Estimates for ideal, clean interfaces

When YSi(111) [Cmcm]/ZrW2(110) [Fd-3m] is calculated with estimated r2SCAN+rVV10, the work of separation is 3.18 J/m2.
We ran estimated r2SCAN+rVV10 on Pn-3m Ag2O(100) on P-421m BaS3(001) and found that its work of separation is 1.09 J/m2.
We ran estimated r2SCAN+rVV10 on Pbam Y4C5(100) on Fd-3m LaRu2(100) and found that its work of separation is 2.31 J/m2.
We ran estimated r2SCAN+rVV10 on Pm-3m ScAl3(100) on F-43m GaAs(100) (remark: this method failed a lab check: work of separation) and found that its work of separation is 1.74 J/m2.
We ran estimated r2SCAN+rVV10 on HfO2(100) [Pca21]/Sr3SiO(010) [Pnma] and found that its work of separation is 1.75 J/m2.
We ran estimated r2SCAN+rVV10 on P6/mmm NdGa2(10-11) on P4/nmm AgLaOS(102) (remark: this method failed a lab check: work of separation) and found that its work of separation is 1.51 J/m2.
When Nb3Si(100) [P42/n]/BaSe3(100) [P-421m] is calculated with estimated r2SCAN+rVV10 (remark: this method failed a lab check: work of separation), the work of separation is 2.88 J/m2.
We ran estimated r2SCAN+rVV10 on I4/mmm Pt2Si(112) on P6/mmm TiB2(10-12) and found that its work of separation is 3.63 J/m2.
When Y5Si3(0001) [P63/mcm]/MgO2H2(0001) [P-3m1] is calculated with estimated r2SCAN+rVV10 (remark: this method failed a lab check: work of separation), the work of separation is 1.24 J/m2.
We ran estimated r2SCAN+rVV10 on Co(10-11) [P63/mmc]/TaRu(101) [P4/mmm] and found that its work of separation is 4.92 J/m2.
When P6/mmm YCo5(10-10) on Fm-3m Ag(111) is calculated with estimated r2SCAN+rVV10, the work of separation is 2.56 J/m2.
We ran estimated r2SCAN+rVV10 on Sn(100) on Ta-ended Ta2AlC(0001) (211 MAX structure) (remark: this method has passed no lab check, and failed one on pairs that react) and found that its work of separation is 3.15 J/m2.
When RhTe(10-10) [P63/mmc]/ZrPtGe(001) [Pnma] is calculated with estimated r2SCAN+rVV10, the work of separation is 1.5 J/m2.
When Bi4Se3(0001) [R-3m]/NbAu2(11-20) [P6/mmm] is calculated with estimated r2SCAN+rVV10, the work of separation is 1.35 J/m2.
When Cu3Au(100) [Pm-3m]/NiGe(001) [Pnma] is calculated with estimated r2SCAN+rVV10, the work of separation is 3.02 J/m2.
We ran estimated r2SCAN+rVV10 on P42/mnm RuO2(101) on I4/mmm MoSi2(001) and found that its work of separation is 3.15 J/m2.
We ran estimated r2SCAN+rVV10 on HfTe5(010) [Cmcm]/SmRh(100) [Pm-3m] and found that its work of separation is 2.05 J/m2.
We ran estimated r2SCAN+rVV10 on BaMgF4(010) [Cmc21]/ZnSe(100) [F-43m] and found that its work of separation is 0.45 J/m2.
We ran estimated r2SCAN+rVV10 on NiSi2(111) [Fm-3m]/V(110) [Im-3m] and found that its work of separation is 3.91 J/m2.
We ran estimated r2SCAN+rVV10 on LaCuOSe(100) [P4/nmm]/RbDyS2(10-14) [R-3m] and found that its work of separation is 1.07 J/m2.
When TiAl(101) on MoO2(010) (tugarinovite structure) is calculated with estimated r2SCAN+rVV10 (remark: this method has passed no lab check, and failed one on pairs that react), the work of separation is 3.61 J/m2.
We ran estimated r2SCAN+rVV10 on P4/mbm Nb3B2(110) on Pm-3m LaCd(110) and found that its work of separation is 3.01 J/m2.
When CaCO3(0001) [R-3c]/Ba3V2O8(0001) [R-3m] is calculated with estimated r2SCAN+rVV10, the work of separation is 0.59 J/m2.
When YB2(10-11) [P6/mmm]/CuAl2(110) [I4/mcm] is calculated with estimated r2SCAN+rVV10, the work of separation is 2.53 J/m2.
When Dy(10-10) [P63/mmc]/VB2(10-11) [P6/mmm] is calculated with estimated r2SCAN+rVV10, the work of separation is 3.4 J/m2.
We ran estimated r2SCAN+rVV10 on MnO2(100) [P42/mnm]/SrS(100) [Fm-3m] and found that its work of separation is 0.97 J/m2.
When Cu(110) [Fm-3m]/PrMg2(110) [Fd-3m] is calculated with estimated r2SCAN+rVV10, the work of separation is 2.73 J/m2.
We ran estimated r2SCAN+rVV10 on HfRu(100) [Pm-3m]/Co2B(211) [I4/mcm] and found that its work of separation is 5.2 J/m2.
When ZrO2(111) [Fm-3m]/RbHoS2(0001) [R-3m] is calculated with estimated r2SCAN+rVV10, the work of separation is 0.19 J/m2.
We ran estimated r2SCAN+rVV10 on YSi2(10-10) [P6/mmm]/Ta3Al2C(110) [P4132] and found that its work of separation is 3.33 J/m2.
When P-4m2 AlInP2(001) [zincblende (100)] on Ibam Na3AgO2(001) is calculated with estimated r2SCAN+rVV10, the work of separation is 1.36 J/m2.
We ran estimated r2SCAN+rVV10 on P21/m TaSe3(10-2) on Im-3m Nb(110) and found that its work of separation is 2.73 J/m2.